A fitted model's guesses for possibly hypothetical materials (not calculations):

InSb₃Pd₁₂ [P2/m, monoclinic], (1 0 3) facet
functional: ML-r2SCAN
work function φ: 4.7 eV

Zr₉B₆MoN₈ [I4̄m2, tetragonal], (1 1 2) facet
functional: ML-PBEsol
work function φ: 3.3 eV